Estimated by a model fitted to DFT

monoclinic HfO2 (space group P21/c), Y on Hf's site next to interstitial Cr by estimated HSE06 (remark: shallow levels aren't counted) -> ε(+2/+1) referenced to the valence band edge 2.39 eV
2H-AlN, interstitial Be atom and the Li_Al substitutional defect on neighbouring sites by ML-estimated HSE06 (remark: shallow levels aren't counted) -> location of ε(0/-2) above the valence band edge 5.45 eV
germanium, B substituting for Ge next to a F atom at an interstitial site by surrogate HSE06 (remark: shallow levels aren't counted) -> (0/-2) level measured from the valence band maximum 0.58 eV
rock-salt MgO, vacant Mg site and a single Mn interstitial on neighbouring sites by ML-predicted HSE06 (remark: shallow levels aren't counted) -> ε(-1/-2) above the valence band maximum 5.94 eV
zinc-blende InP (space group F-43m), 1NN complex of Li substituting for In with substitutional Be on the In site by ML-HSE06 (remark: shallow levels aren't counted) -> transition level above valence band (0/-1) 0.25 eV
cubic Sc2O3 (space group Ia-3), complex of a vacancy on the O sublattice and substitutional Fe on the Sc site at nearest-neighbour separation by ML-predicted HSE06 (remark: shallow levels aren't counted) -> transition level for +1/0 relative to the VBM 3.86 eV
cubic Y2O3, complex of a F interstitial defect and a vanadium interstitial defect by estimated hybrid DFT (HSE06) (remark: shallow levels aren't counted) -> (+/2+) double donor level above the valence band 2.58 eV
beta-Ga2O3 (space group C2/m), Mg_Ga-Sr_Ga pair by estimated HSE06 (remark: shallow levels aren't counted) -> (+1/0) level measured from the valence band maximum 0.7 eV
α-quartz SiO2 (space group P3221), O vacancy beside K in place of one Si atom by surrogate HSE06 (remark: shallow levels aren't counted) -> thermodynamic charge transition level (-2/-3) from the valence band 5.75 eV
InGaZnO4 (space group P2/m), nearest-neighbour pair of Ag on the In sublattice and the S-on-O substitution, an ordered alloy by ML-HSE06 (remark: shallow levels aren't counted) -> thermodynamic charge transition level (+2/0) from the valence band 1.44 eV
silicon, interstitial N next to interstitial Si by ML-predicted HSE06 (remark: shallow levels aren't counted) -> position of the +1/-1 level above the VBM 1.09 eV
monoclinic ZrO2, Se_O substitution paired with a Be atom at an interstitial site by surrogate HSE06 (remark: shallow levels aren't counted) -> E(+2/0) − E_VBM 4.22 eV
wurtzite ZnO (space group P63mc), complex of substitutional Sb on the Zn site and Ta on the Zn sublattice at nearest-neighbour separation by ML-HSE06 (remark: shallow levels aren't counted) -> E(+4/+3) − E_VBM 1.13 eV
θ-Al2O3, N at a site normally held by O paired with substitutional Be on the Al site at nearest-neighbour distance by ML-estimated HSE06 (remark: shallow levels aren't counted) -> transition level above valence band (+4/+3) 0.36 eV
tetragonal rutile SnO2, B_Sn-La_Sn pair by ML-HSE06 (remark: shallow levels aren't counted) -> transition level for -1/-2 relative to the VBM 1.73 eV
cubic diamond (C), F on C's site next to Hf on C's site by estimated HSE06 (remark: shallow levels aren't counted) -> ε(-1/-2) above the valence band maximum 4.35 eV